PaScS₄ (C2/m) | ML-r2SCAN meta-GGA | E_form: -1.9 eV per atom
Hf6TiAs2 (P-62m) | ML-r2SCAN meta-GGA | E_form: -0.6 eV per atom